Neural-network predictions (not calculations):

compound, theory, shortest distance across [Å]
cubic Cu3VS4(110) on tetragonal ZnSnAs2(110), ML-r²SCAN+rVV10, 2.29